# Machine-learning estimates for real and hypothetical materials

Sr3Fe6Ni4P7 (Pnma), neutral Ni vacancy, Ni-rich
functional: ML-DFT-r2SCAN
formation energy E_f: 0.87 eV

monoclinic HfSe3(001) covered by α-CaF2(111)
functional: ML-r2SCAN+rVV10
remark: this method failed a lab check
ideal work of separation: 0.26 J/m2

Ca2In2O5(130) surface (No. 55), from the bulk band edges
functional: ML-DFT-r2SCAN
ionization potential (IP): 4.96 eV

Mn3Nb2In2Cu (No. 187)
functional: ML-DFT-r2SCAN
remark: without LO-TO splitting
highest-frequency Γ mode without LO–TO splitting: 259 cm^-1

GePdPt (No. 119)
functional: ML-r2SCAN, quasi-harmonic to first order
mean linear thermal expansion coefficient at room temperature from r2SCAN: 11.3 ppm/K

Zn4Mo4Te17(Te2) (No. 1)
functional: ML-DFT-HSE06
ion-clamped dielectric constant: 12.4

MnAl14Ge (No. 12)
functional: ML-DFT-r2SCAN
estimated VBM–CBM gap: 0.00 eV

LiScPo2(10-11) surface (No. 164), from the bulk band edges
functional: ML-DFT-r2SCAN
ionization potential (IP): 4.38 eV

non-crystalline tantalum zirconium niobium oxide (Zr/(Ta+Zr+Nb) = 0.28, Nb/(Ta+Zr+Nb) = 0.1)
functional: ML-DFT-r2SCAN
remark: a learned potential made the glass
ε(0): 20.2

ZnZr6N4 (No. 150)
functional: ML-r2SCAN+rVV10
B_0: 185 GPa

BaBe(PO4)F (Imm2)
functional: ML-DFT-HSE06
estimated VBM–CBM gap: 7.97 eV

film of crystalline Ta3Zr on a-HfO2, with 4.5 interfacial O atoms per nm²
functional: ML-DFT-r2SCAN
remark: a learned potential made the glass
unrelaxed work of separation: 3.08 J/m2